Surrogate-model predictions

Within estimated r2SCAN+rVV10, Pm-3m YPt3(111) on P63/mmc TaS2(0001) is found to have a separation work of 1.99 J m-2.
an orthorhombic PtGe2(101)/hexagonal TaB2(10-12) junction was studied in estimated r2SCAN+rVV10, where its separation work equals 3.11 J m-2.